Estimates from a network trained on simulations for known or invented materials:

Calculations on copper(I) tetraiodomercurate(II) (Cu2HgI4) (space group I-42m, No. 121) with ML-r2SCAN and r2SCAN+rVV10 yield an ion-clamped dielectric constant of 6.47.
Calculations on a film of P6422 TaSi2(0001) on C2/c CaGa4O7(110), lattice match 2 with ML-r2SCAN+rVV10 with HSE06 band edges (remark: this method failed a lab check) yield an electron Schottky barrier of 0.64 eV.
With ML-r²SCAN, we obtain for amorphous SiO2/HfO2 with a mixed-oxide dipole layer (50% Ga, 50% Tm) (remark: a learned potential made the glass; this method failed a lab check; the HfO2 is largely crystalline) a Vth shift of -0.078 V.
Calculations on melt-quenched amorphous silicon calcium oxynitride (Ca/(Si+Ca) = 0.37, N/(N+O) = 0.18) with ML-r2SCAN+rVV10 (remark: a learned potential made the glass) yield a mass per unit volume of 2.78 g/cm3.
With ML-r²SCAN, we obtain for Os3Sn on amorphous SiO2 (remark: a learned potential made the glass; this method failed a lab check) a gate electrode EWF of 4.43 eV.
Calculations on the Cu3 Pd4 Sb1(001) surface (space group P4/mmm, No. 123) with ML-r²SCAN yield a work function of 4.57 eV.
With ML-r²SCAN, we obtain for Gd4 O32 Sc4 V7 W1 (space group P1, No. 1) a mh of 30.6 m_e.
Calculations on Co3Lu on amorphous SiO2 with ML-r²SCAN (remark: a learned potential made the glass; this method failed a lab check) yield a gate electrode EWF of 3.52 eV.
With ML-r2SCAN+rVV10 with HSE06 band edges, we obtain for Pd(001) on LiCl(110) (rock salt structure) an electron Schottky barrier of 4.14 eV.
Calculations on the 1L-PdS2/TiC(100) interface with ML-r2SCAN+rVV10 with HSE06 band edges (remark: this method failed a lab check) yield an electron Schottky barrier of 0.59 eV.
With ML-PBEsol+U, we obtain for CuMoO3F2 (space group P21/m) an ion-clamped dielectric constant of 4.32.
Calculations on Ca7Nb2In2NF12 (space group Cm) with ML-r²SCAN yield a bulk modulus B0 of 58 GPa.